Crystal & Space group & Method & Remark & Result \\
\hline
TiCu$_{2}$Al/O-terminated diamond (110) stack & - & ML-r2SCAN with HSE06 band edges & this method failed a lab check & electron barrier 3.33 eV \\
Pt$_{2}$FeAl (110) & I4/mmm & ML-r2SCAN+rVV10 & - & work function 4.67 eV \\